* NiFe (space group R-3m), (01-12) surface: ML-r2SCAN workfunction 4.64 eV